Surrogate-model predictions

[estimated r2SCAN+rVV10] GaSb(110) with a La2TiO5(001) overlayer: work of separation = 0.8 J/m²